Calculated results with some random noise added

With approximate DFT-HSE06, we obtain for the In_Ga-N_i complex in wurtzite GaN a transition level above valence band (+1/0) of 2.23 eV. With approximate DFT-HSE06, we obtain for a pair made of chlorine replacing carbon and vanadium replacing silicon in 4H-SiC a transition level above valence band (0/-1) of 3.27 eV. Calculations on the Ca_Ga-N_O complex in monoclinic Ga2O3 with approximate DFT-HSE06 (remark: Ca_Ga–N_O(+1) has rearranged away from the named sites; the host may rearrange around Ca_Ga–N_O(+1)) yield a transition level above valence band (+1/-1) of 1.99 eV. Calculations on the Vac_Hf-Vac_O complex in ferroelectric orthorhombic HfO2 with approximate DFT-HSE06 (remark: the host may rearrange around v_Hf–v_O(0)) yield a transition level above valence band (0/-2) of 0.9 eV. With approximate DFT-HSE06, we obtain for Sc on Hf's site next to interstitial H in HfZrO4 [Pc] (an ordered alloy) a transition level above valence band (+1/0) of 1.16 eV.